Machine-learning estimates, not calculations

[ML-predicted r²SCAN+rVV10] Cmcm SrSn(001) on Fd-3m Si(110) (remark: this method failed a lab check: work of separation): ideal work of separation = 1.53 J/m²
[ML-predicted r²SCAN+rVV10] cubic AlP(110) on an antiperovskite Na3OCl(110) substrate: ideal work of separation = 0.88 J/m²
[ML-predicted r²SCAN+rVV10] chalcopyrite-type CuPN2(100) on an orthorhombic LiC(101) substrate: ideal work of separation = 1.33 J/m²
[ML-predicted r²SCAN+rVV10] monoclinic V2O5(001) on a cubic Li2Se(111) substrate: ideal work of separation = 0.57 J/m²
[ML-predicted r²SCAN+rVV10] trigonal Ti2O(10-10) on a cubic Ir(111) substrate: ideal work of separation = 6.23 J/m²
[ML-predicted r²SCAN+rVV10] Cmcm CrB(021) on Fd-3m C(111) (remark: this method failed a lab check: work of separation): ideal work of separation = 6.34 J/m²
[ML-predicted r²SCAN+rVV10] Fm-3m AgCl(100) on Fd-3m MgAl2O4(100): ideal work of separation = 1.06 J/m²
[ML-predicted r²SCAN+rVV10] orthorhombic Pd3Te2(110) on an antifluorite Ir2P(100) substrate: ideal work of separation = 2.81 J/m²
[ML-predicted r²SCAN+rVV10] Pu2C3-type Y2C3(100) on a cubic CuI(100) substrate (remark: this method failed a lab check: work of separation): ideal work of separation = 0.9 J/m²
[ML-predicted r²SCAN+rVV10] orthorhombic YAlO3(100) on a rhombohedral Sr3P2O8(01-12) substrate: ideal work of separation = 1.75 J/m²
[ML-predicted r²SCAN+rVV10] rock-salt NiO(100) on a monoclinic MgGeO3(11-1) substrate: ideal work of separation = 1.14 J/m²
[ML-predicted r²SCAN+rVV10] antiperovskite Ti3InN(111) on a tetragonal Pd4Se(100) substrate: ideal work of separation = 4.59 J/m²